Machine-learning estimates, not calculations

ML-DFT (r2SCAN) gives S migration by the interstitial mechanism in WSe2 in P63/mmc (bulk 2H, charge +2) a migration barrier of 1.36 eV.